ML estimates (not calculations).

crystal  symmetry  system  theory  result
film of PbI2 (0001) (P63mc) [4H polytype] on Ba2HfS4 (001) (I4/mmm)  -  -  ML-r2SCAN+rVV10 with HSE06 band edges  valence offset (film less substrate) -1.41 eV
YMnO2  R-3m  -  ML-DFT-r2SCAN  mean electron effective mass 0.58 electron masses
SnVCaO4  Imma  (1 0 3) surface plane, from the bulk band edges  ML-r2SCAN+U  ionization potential 3.57 eV
CdS (0001) contacted by Nb3Ga2  -  -  ML-DFT-r2SCAN  interface energy 0.23 J/m²